Estimates, from a fitted model

For each compound: ML-estimated band gap [eV]; ML-estimated formation enthalpy [eV/atom]; ML-estimated Debye characteristic temperature [K]; ML-estimated bulk modulus B [GPa]
MgCrBa<sub>2</sub>O<sub>6</sub>, 1.6 -2.71 440 115
Rb<sub>2</sub>SeBr<sub>6</sub>, 2.1 -1.03 140 16.1
Cd0.35Be0.15In2.25Ag0.25Te4, 0.80 -0.40 160 28.9
Lu<sub>2</sub>TeI<sub>6</sub>Se<sub>2</sub>, 1.7 -1.01 120 17.8
Sn<sub>0.08</sub>Si<sub>0.92</sub>O<sub>2</sub>, 6.9 -3.02 550 48.6
C2PI4H10NO2, 3.3 -0.53 170 10.8
Cr<sub>2</sub>Te<sub>2</sub>O<sub>7</sub>, 2.6 -1.68 390 77
W0.95Hf0.05S2 (P63/mmc), 2.0 -0.91 250 57
Bi<sub>2</sub>Se<sub>2.89</sub>S<sub>0.11</sub>, 0.51 -0.29 170 39.6
Cd<sub>2</sub>EuNa<sub>3</sub>As<sub>3</sub>, 0.67 -0.67 230 38.5
CuCSNI<sub>0.0095</sub>O<sub>0.0005</sub>, 3.8 0.16 260 39.5
Ga<sub>2</sub>LiKGeSe<sub>6</sub>, 2.6 -0.88 200 23.8
BiLaO<sub>3</sub>, 2.7 -2.50 260 74
NaTa3Bi4O12, 3.4 -2.18 310 98
Hf0.2Ti0.8Se2, 0.09 -1.25 220 40.0
In<sub>2</sub>Tl<sub>2</sub>ZrSi<sub>2</sub>Te<sub>10</sub>, 0.8 -0.43 150 22.0